C8H18Y2Br4N2O6 (P2_1/c, monoclinic)
functional: ML-r²SCAN with spin–orbit coupling
conduction band spin-splitting energy: 0 meV

CaPb2O2Br2 (P1, triclinic)
functional: ML-r²SCAN with spin–orbit coupling
conduction band spin-splitting energy: 82 meV